Machine-learning estimates, not calculations

## orthorhombic Rh2S3(001) grown on rhombohedral Ga7Te10(01-12)
ML-predicted r²SCAN+rVV10 results
ideal work of separation (W_sep): 0.85 J/m2

## cubic BAs(100) grown on cubic InSb(100)
ML-predicted r²SCAN+rVV10 results
ideal work of separation (W_sep): 1.13 J/m2

## cubic HoTe(100) grown on orthorhombic CoB(001)
ML-predicted r²SCAN+rVV10 results
ideal work of separation (W_sep): 2.14 J/m2

## cubic YH2(110) grown on bcc Nb(111)
ML-predicted r²SCAN+rVV10 results
ideal work of separation (W_sep): 2.22 J/m2

## orthorhombic VB(001) grown on hexagonal LaCu2(0001)
ML-predicted r²SCAN+rVV10 results
ideal work of separation (W_sep): 3.86 J/m2

## tetragonal TaP(001) grown on tetragonal MnF2(100)
ML-predicted r²SCAN+rVV10 results
remark: this method failed a lab check: work of separation
ideal work of separation (W_sep): 2.36 J/m2

## fcc Au(100) grown on NaCl-type ThGe(100)
ML-predicted r²SCAN+rVV10 results
ideal work of separation (W_sep): 2.42 J/m2

## cubic Pd3Sn(100) grown on tetragonal MoSi2(001)
ML-predicted r²SCAN+rVV10 results
ideal work of separation (W_sep): 4.28 J/m2

## cubic LuNiSb(100) grown on orthorhombic BaCeO3(010)
ML-predicted r²SCAN+rVV10 results
ideal work of separation (W_sep): 1.9 J/m2

## rhombohedral Ti5Al2C3(0001) grown on hexagonal LiPd(0001)
ML-predicted r²SCAN+rVV10 results
ideal work of separation (W_sep): 4.46 J/m2

## cubic Li2Te(111) grown on tetragonal Ga2AsP(001) [zincblende (100)]
ML-predicted r²SCAN+rVV10 results
ideal work of separation (W_sep): 0.71 J/m2

## cubic TbHg(110) grown on cubic LuS(100)
ML-predicted r²SCAN+rVV10 results
ideal work of separation (W_sep): 1.54 J/m2

## orthorhombic CuTe(001) grown on β-Mo2N(101)
ML-predicted r²SCAN+rVV10 results
ideal work of separation (W_sep): 2.08 J/m2

## TiN(001)/N-terminated Ta2N(11−21) interface
ML-predicted r²SCAN+rVV10 results
remark: this method has passed no lab check, and failed one on pairs that react
separation work: 1.68 J/m2

## tetragonal V8N(110) grown on cubic Li2S(110)
ML-predicted r²SCAN+rVV10 results
remark: this method failed a lab check: work of separation
ideal work of separation (W_sep): 1.49 J/m2

## P-31m Ta2N(10-10) on Ima2 Ca2Al2O5(010)
ML-predicted r²SCAN+rVV10 results
remark: this method failed a lab check: work of separation
ideal work of separation (W_sep): 2.28 J/m2

## Pm-3m LaCd(110) on P21/m ZrSe3(001)
ML-predicted r²SCAN+rVV10 results
remark: this method failed a lab check: work of separation
ideal work of separation (W_sep): 2.05 J/m2

## Fm-3m PtIn2(110) on Pm-3m RbCaF3(110)
ML-predicted r²SCAN+rVV10 results
remark: this method failed a lab check: work of separation
ideal work of separation (W_sep): 0.65 J/m2

## hexagonal Pd2Si(11-21) grown on orthorhombic PbBr2(001)
ML-predicted r²SCAN+rVV10 results
remark: this method failed a lab check: work of separation
ideal work of separation (W_sep): 0.57 J/m2

## Pm-3m NiAl(110) on C2/m Nb6C5(110)
ML-predicted r²SCAN+rVV10 results
ideal work of separation (W_sep): 3.08 J/m2

## orthorhombic Cu2SnTe3(121) grown on rhombohedral RbSmS2(11-20)
ML-predicted r²SCAN+rVV10 results
remark: this method failed a lab check: work of separation
ideal work of separation (W_sep): 0.63 J/m2

## Os(0001)/Ti-terminated Ti5Si3(10−11) interface
ML-predicted r²SCAN+rVV10 results
remark: this method has passed no lab check, and failed one on pairs that react
separation work: 4.67 J/m2

## Fm-3m Cs2PtCl6(100) on Ia-3 Lu2O3(100)
ML-predicted r²SCAN+rVV10 results
ideal work of separation (W_sep): 0.94 J/m2

## bcc Nb(100) grown on orthorhombic Ag2BaSnS4(010)
ML-predicted r²SCAN+rVV10 results
remark: this method failed a lab check: work of separation
ideal work of separation (W_sep): 2.89 J/m2

## cubic Ni3Ge(100) grown on cubic SrS(100)
ML-predicted r²SCAN+rVV10 results
remark: this method failed a lab check: work of separation
ideal work of separation (W_sep): 1.45 J/m2

## C2/m TaAs2(10-1) on P-3m1 La2O3(0001)
ML-predicted r²SCAN+rVV10 results
remark: this method failed a lab check: work of separation
ideal work of separation (W_sep): 0.61 J/m2

## hexagonal NiSb(10-10) grown on B2 YAg(100)
ML-predicted r²SCAN+rVV10 results
ideal work of separation (W_sep): 2.55 J/m2

## pyrite-type PdSb2(100) grown on fcc Pd(110)
ML-predicted r²SCAN+rVV10 results
ideal work of separation (W_sep): 3.05 J/m2

## hexagonal Hf(10-10) grown on rhombohedral Ga3PO7(11-20)
ML-predicted r²SCAN+rVV10 results
remark: this method failed a lab check: work of separation
ideal work of separation (W_sep): 4.07 J/m2

## cubic Pd3Sn(111) grown on fcc Pt(111)
ML-predicted r²SCAN+rVV10 results
ideal work of separation (W_sep): 3.63 J/m2

## cubic Si(110) grown on monoclinic TiS3(10-1)
ML-predicted r²SCAN+rVV10 results
ideal work of separation (W_sep): 1.72 J/m2

## TiAl(101)/SrO-terminated SrTiO3(001) interface
ML-predicted r²SCAN+rVV10 results
remark: this method failed a lab check: a work of adhesion's change between two substrates
separation work: 0.98 J/m2